ML estimates for materials that may not exist (not calculations):

Calculations on Ga$_3$VB$_4$O$_{12}$ (space group #160) with ML-r²SCAN yield an elastic shear modulus of 93 GPa.

Calculations on the H$_{i}$ defect in Y$_3$LuO$_6$ (space group #5) (growth conditions giving the lowest defect formation energy) with ML-r2SCAN with HSE06 band edges (remark: further charges may be stable) yield a defect formation energy at mid-gap of 0.98 eV.

With ML-r2SCAN+rVV10, we obtain for Co$_4$ZnMgS$_8$ (space group #147) an effective mass of a hole (m*$_h$) of 2.52 mₑ.

Calculations on Tb on Pb's site in SiAg4Hg2PbSe8 (space group Pc) with ML-r2SCAN+rVV10 with HSE06 band edges (remark: further charges may be stable; 4f levels left out) yield a (0/+) thermodynamic transition level above the valence band edge of 0.61 eV.

With ML-r²SCAN, we obtain for crystalline NbYN2 on amorphous HfO2 (remark: a learned potential made the glass; this method failed a lab check) an EWF of 3.41 eV.

Calculations on the CuTe(001) (Pmmn)/Mg$_2$Sn(111) (Fm$\bar{3}$m) interface with ML-r2SCAN+rVV10 with HSE06 band edges (remark: this method failed a lab check) yield an electron injection barrier of 0.35 eV.

With ML-r²SCAN, we obtain for ZnMnNa$_2$P$_4$O$_{14}$ (space group #2) a predicted bandgap of 1.63 eV.

Calculations on NiKPS$_4$ (space group #136) with ML-r2SCAN+rVV10 yield a predicted bandgap of 1.34 eV.

Calculations on Sr$_4$GeN$_4$ (space group #14) with ML-r²SCAN yield a Tr(κ$_L$)/3 of the isotopically pure material at 300 K (BTE, r2SCAN functional) of 2.06 W/m·K.

With ML-r2SCAN+rVV10, we obtain for amorphous In$_{0.39}$Ga$_{0.32}$Sn$_{0.19}$Zn$_{0.1}$O$_{1.545}$ (remark: a learned potential made the glass) an E$_{form}$ of -1.83 eV/atom.

With an ML model of a learned potential, we obtain for amorphous Ge$_{0.16}$Si$_{0.07}$Sb$_{0.43}$Te$_{0.34}$ a ρ$_{mass}$ of 5.58 g cm⁻³.

Calculations on TiB deposited on β-Ga$_2$O$_3$($\bar{2}$01) with ML-r2SCAN with HSE06 band edges (remark: this method failed a lab check) yield an electron injection barrier of -0.33 eV.